monolayer MoS2 on Ru(10-10) by ML-r2SCAN+rVV10 with HSE06 band edges (remark: this method failed a lab check) → n-type SBH 0.83 eV
single-layer GaS/As(0001) interface by ML-r2SCAN+rVV10 with HSE06 band edges (remark: this method failed a lab check) → n-type SBH 0.76 eV
single-layer α-In<sub>2</sub>Se<sub>3</sub> (octahedral In down)/CoSi<sub>2</sub>(111) interface by ML-r2SCAN+rVV10 with HSE06 band edges (remark: this method failed a lab check) → n-type SBH -0.38 eV
monolayer BiOI on Rh(111) by ML-r2SCAN+rVV10 with HSE06 band edges (remark: this method failed a lab check) → n-type SBH -0.41 eV